Estimated by a model fitted to DFT

Within ML-predicted r2SCAN+rVV10, Rh(001) on Ti-ended Ti3SiC2(0001) (312 MAX structure) (remark: this method has passed no lab check, and failed one on pairs that react) is found to have a work of interfacial separation per unit area of 6.35 J/m2. Within ML-predicted r2SCAN+rVV10, Hf₃Te₂(001) [I4/mmm] grown on dicalcium germanide (001) [Pnma] (remark: this method failed a lab check: work of separation) is found to have an interface separation energy of 0.69 J/m2. silver(100) [Fm3̄m] grown on copper diselenide (010) [Pnnm] was studied in ML-predicted r2SCAN+rVV10, where its interface separation energy equals 1.1 J/m2. cobalt distannide (100) [I4/mcm] grown on SrZnF₄(101) [I4₁/a] was studied in ML-predicted r2SCAN+rVV10 (remark: this method failed a lab check: work of separation), where its interface separation energy equals 0.65 J/m2. Within ML-predicted r2SCAN+rVV10, dinickel boride (101) [I4/mcm] grown on gallium phosphide (110) [F4̄3m] (remark: this method failed a lab check: work of separation) is found to have an interface separation energy of 2.31 J/m2. P21/m Pt6Si5(001) on Fm-3m SrO(100) was studied in ML-predicted r2SCAN+rVV10 (remark: this method failed a lab check: work of separation), where its interface separation energy equals 1.49 J/m2. samarium oxysulfide (0001) [P3̄m1] grown on ruthenium monosilicide (100) [P2₁3] was studied in ML-predicted r2SCAN+rVV10, where its interface separation energy equals 1.67 J/m2. Within ML-predicted r2SCAN+rVV10, Ta₅Ge₃(110) [I4/mcm] grown on vanadium monoboride (001) [Cmcm] is found to have an interface separation energy of 4.82 J/m2.